Estimated by a model fitted to DFT

- Ga2O3 (gallium oxide) (C2/m), migration of the aluminum interstitial, β-phase, +1 charge state: surrogate HSE06 migration barrier 1.27 eV
- Si2N2O (Cmc21), migration of the gallium interstitial, orthorhombic, -1 charge state: ML-r2SCAN migration barrier 0.86 eV
- SiC (P63mc), silicon-vacancy-assisted migration of silicon-site tungsten, 4H, -2 charge state: ML-estimated r2SCAN migration barrier 3.87 eV
- CoSi2 (cobalt silicide) (Fm-3m), cobalt-vacancy-assisted migration of cobalt-site arsenic, fluorite-type: ML-predicted r2SCAN migration barrier 2.88 eV
- CaF2 (calcium fluoride) (Fm-3m), calcium-vacancy-assisted migration of calcium-site hafnium, fluorite-type, neutral: estimated r2SCAN migration barrier 2.94 eV
- ZnTe (zinc telluride), migration of the hafnium interstitial, +2 charge state: ML-predicted HSE06 migration barrier 1.53 eV
- BN (P63/mmc), migration of the bismuth interstitial, hexagonal, +3 charge state: ML-r2SCAN migration barrier 0.85 eV
- HfO2 (hafnium oxide) (Pca21), hafnium-vacancy-assisted migration of hafnium-site beryllium, polar orthorhombic, -6 charge state: ML-predicted r2SCAN migration barrier 1.82 eV
- ZrO2 (zirconium oxide) (P21/c), migration of the cobalt interstitial, monoclinic, neutral: ML-r2SCAN migration barrier 2.07 eV
- TaN (tantalum nitride) (P-6m2), tantalum-vacancy-assisted migration of tantalum-site hydrogen, WC-type: ML-predicted r2SCAN migration barrier 2.54 eV
- TiO2 (titanium oxide) (P42/mnm), migration of the chromium interstitial, rutile, +2 charge state: ML-HSE06 migration barrier 1.47 eV
- YOF (R-3m), migration of the tantalum interstitial, rhombohedral, +5 charge state: estimated r2SCAN migration barrier 2.34 eV